Estimates from a network trained on simulations for materials that may not exist (not first-principles results):

| Formula | Space group | Method | Reflectance (650 nm) [%] |
|---|---|---|---|
| Y2RuCo3Ge4 (yttrium ruthenium cobalt germanide) | P-4m2 | ML-DFT (r2SCAN) | 48.4 |
| Y5TaN6 | C2/m | ML-DFT (r2SCAN) | 18.6 |
| Y4ScIn5 | P4/mmm | ML-DFT (r2SCAN) | 58.8 |
| Co-Cu-Ag-Sn compound Co2Cu5Ag3Sn4 | R32 | ML-DFT (r2SCAN) | 63.8 |
| CoZr3S6 | P21/m | ML-DFT (r2SCAN) | 30.6 |
| ordered NbGe0.5Sn0.5 | C2/m | ML-DFT (r2SCAN) | 51.9 |
| La-Nb-Al compound LaNbAl2 | Cmcm | ML-DFT (r2SCAN) | 54.9 |
| Y2HfPt9 | R3m | ML-DFT (r2SCAN) | 54.9 |